Estimates for ideal, clean interfaces

Ti2O(10-10) [P-3m1]/MgCl2(0001) [P-3m1]
functional: surrogate r²SCAN+rVV10
remark: this method failed a lab check: work of separation
work per unit area to separate the interface into two free surfaces: 0.39 J/m2

Co2Si(001) [Pnma]/Pt(111) [Fm-3m]
functional: surrogate r²SCAN+rVV10
work per unit area to separate the interface into two free surfaces: 4.41 J/m2

Ni(001) bonded to Li-terminated LiAlO2(101)
functional: surrogate r²SCAN+rVV10
remark: this method failed a lab check: a work of adhesion's change between two substrates
reversible work per unit area to separate the interface into two free surfaces: 0.96 J/m2

BaBr2(001) [Pnma]/Rb2Se(111) [Fm-3m]
functional: surrogate r²SCAN+rVV10
work per unit area to separate the interface into two free surfaces: 0.35 J/m2

SrBi2Ta2O9(100) [Cmc2_1]/SnF3(100) [Fm-3m]
functional: surrogate r²SCAN+rVV10
work per unit area to separate the interface into two free surfaces: 0.81 J/m2

YSe(100) [Fm-3m]/ZnSe(110) [F-43m]
functional: surrogate r²SCAN+rVV10
remark: this method failed a lab check: work of separation
work per unit area to separate the interface into two free surfaces: 0.59 J/m2

Ta(110) on Y2SiO5(−111) (X2 oxyorthosilicate structure)
functional: surrogate r²SCAN+rVV10
remark: this method failed a lab check: a work of adhesion's change between two substrates
reversible work per unit area to separate the interface into two free surfaces: 1.58 J/m2

PdHg(101) [P4/mmm]/MgF2(110) [P4_2/mnm]
functional: surrogate r²SCAN+rVV10
remark: this method failed a lab check: work of separation
work per unit area to separate the interface into two free surfaces: 0.38 J/m2

Fd-3m C(100) on I-42d CuBS2(101)
functional: surrogate r²SCAN+rVV10
work per unit area to separate the interface into two free surfaces: 2.08 J/m2

SiSe2(010) [Ibam]/LiH(100) [Fm-3m]
functional: surrogate r²SCAN+rVV10
work per unit area to separate the interface into two free surfaces: 0.2 J/m2

WC(10-11) [P-6m2]/Ti3O(10-11) [P-31c]
functional: surrogate r²SCAN+rVV10
work per unit area to separate the interface into two free surfaces: 4.68 J/m2

Pbcn W2C(111) on P4132 Nb3Al2C(100)
functional: surrogate r²SCAN+rVV10
work per unit area to separate the interface into two free surfaces: 5.21 J/m2

BaMg2Sb2(0001) [P-3m1]/SrS(100) [Fm-3m]
functional: surrogate r²SCAN+rVV10
work per unit area to separate the interface into two free surfaces: 0.78 J/m2

P6222 NbSi2(10-10) on P-3m1 ZrSe2(0001)
functional: surrogate r²SCAN+rVV10
remark: this method failed a lab check: work of separation
work per unit area to separate the interface into two free surfaces: 1.25 J/m2

Ni3N(0001) [P6_322]/KErTe2(0001) [R-3m]
functional: surrogate r²SCAN+rVV10
remark: this method failed a lab check: work of separation
work per unit area to separate the interface into two free surfaces: 0.58 J/m2

YGa2(0001) [P6/mmm]/Yb(100) [Fm-3m]
functional: surrogate r²SCAN+rVV10
work per unit area to separate the interface into two free surfaces: 2.22 J/m2